# Properties predicted by machine learning for known or invented materials (not calculations)

At the ML-r²SCAN level, melt-quenched amorphous Nb2O5-La2O3-In2O3-HfO2 (molar ratio 55.8:18.3:18.3:7.7) (remark: a learned potential made the glass) shows a static dielectric constant of 21.7.
At the ML-HSE06 level, Ca-site Fe in orthorhombic CaSc2S4 (Pnma) (remark: further charges may be stable) shows an acceptor ionization energy (0/-1) of 1.94 eV.